{"formula": "KTi2Mo2N5", "sg": "R-3m, rhombohedral", "xc": "ML-r2SCAN meta-GGA", "E_form [eV per atom]": -1.07}
{"formula": "crystalline ScTa/HfSiO4 gate stack", "xc": "ML-r2SCAN meta-GGA", "remark": "a learned potential made the glass", "work per unit area to separate the interface without relaxation [J m-2]": 3.45}
{"formula": "MgSTe (Te content 87.5%)/MgTe (substrate: CdTe(001))", "xc": "ML-HSE06 with spin–orbit coupling", "remark": "this method failed a lab check", "barrier height for electrons going from MgS0.125Te0.875 to MgTe [eV]": 0.18}
{"formula": "NaCr5Se8", "sg": "C2/m, monoclinic", "xc": "ML-r2SCAN and HSE06", "static k value": 17.7}